# Approximate values from a learned model for possibly hypothetical materials

Pb2ZnBr6 (P42/ncm, no. 138) / ML-r2SCAN / predicted VBM–CBM gap 3.36 eV